Estimated by a model fitted to DFT

compound & theory & remark & interfacial work of separation [J/m²] \\
\hline
face-centered cubic Pt (100)/SiO$_2$ (110) [I$\bar{4}$2d] & ML-estimated r²SCAN+rVV10 & this method failed a lab check: work of separation & 1.68 \\
tetragonal TiAl$_3$ (112)/orthorhombic LaAsTe (001) & ML-estimated r²SCAN+rVV10 & this method failed a lab check: work of separation & 1.18 \\
Im-3m Nb(100) on R-3m BaGeF6(10-10) & ML-estimated r²SCAN+rVV10 & this method failed a lab check: work of separation & 1.08 \\
hexagonal SrPd$_5$ (0001)/tetragonal BiOCl (001) & ML-estimated r²SCAN+rVV10 & this method failed a lab check: work of separation & 0.79 \\
rhombohedral perovskite LaCuO$_3$ (11$\bar{2}$0)/rhombohedral TlBiTe$_2$ (10$\bar{1}$4) & ML-estimated r²SCAN+rVV10 & this method failed a lab check: work of separation & 1.02 \\
V(110) on VN(110) (rock salt structure) & ML-estimated r²SCAN+rVV10 & this method has passed no lab check, and failed one on pairs that react & 5.3 \\
TiO$_2$ (001) (anatase structure)–Ag (001) interface & ML-estimated r²SCAN+rVV10 & this method failed a lab check: a work of adhesion's change between two substrates & 0.76 \\
B2 TmTl (110)/tetragonal Zr$_3$Si (100) & ML-estimated r²SCAN+rVV10 & - & 2.55 \\
tetragonal Ni$_3$P (100)/hexagonal Zr$_5$Al$_3$C (10$\bar{1}$1) & ML-estimated r²SCAN+rVV10 & - & 4.38 \\
tetragonal Pt$_2$Si (112)/hexagonal InGaO$_3$ (0001) & ML-estimated r²SCAN+rVV10 & this method failed a lab check: work of separation & 1.29 \\
tetragonal Ta$_2$Si (101)/orthorhombic PbBr$_2$ (001) & ML-estimated r²SCAN+rVV10 & this method failed a lab check: work of separation & 1.25 \\
cubic MgAg (110)/cubic Si (110) & ML-estimated r²SCAN+rVV10 & this method failed a lab check: work of separation & 2.1 \\
α-Ti$_3$AlC$_2$ (0001)/monoclinic In$_6$S$_7$ (100) & ML-estimated r²SCAN+rVV10 & this method failed a lab check: work of separation & 3.19 \\
Fm-3m LaP(100) on P-3m1 Mg3Sb2(10-11) & ML-estimated r²SCAN+rVV10 & - & 0.97 \\
orthorhombic ScSi (010)/orthorhombic Pt$_3$Ge$_2$ (001) & ML-estimated r²SCAN+rVV10 & - & 2.52 \\
cubic Mg$_2$Sn (110)/cubic Li$_2$AgSb (100) & ML-estimated r²SCAN+rVV10 & - & 1.04 \\
Im-3m Ta(111) on Pm-3m VIr3(111) & ML-estimated r²SCAN+rVV10 & - & 5.01 \\
CaF2-type NiSi$_2$ (111)/trigonal HfTe$_2$ (0001) & ML-estimated r²SCAN+rVV10 & - & 0.53 \\
R-3m Al4C3(0001) on P-3m1 SnSe2(0001) & ML-estimated r²SCAN+rVV10 & - & 0.4 \\
NbN (110) (rock salt structure)–Hf (0001) interface & ML-estimated r²SCAN+rVV10 & this method has passed no lab check, and failed one on pairs that react & 4.25 \\
orthorhombic ScGe (010)/orthorhombic Ru$_2$Si (010) & ML-estimated r²SCAN+rVV10 & - & 3.09 \\
body-centered cubic W (110)/hexagonal Pm (0001) & ML-estimated r²SCAN+rVV10 & - & 3.34 \\
cubic Sc$_3$InN (100)/B2 YbIn (110) & ML-estimated r²SCAN+rVV10 & - & 1.92 \\
tetragonal MoSi$_2$ (110)/tetragonal Y$_2$BiO$_2$ (101) & ML-estimated r²SCAN+rVV10 & - & 1.33 \\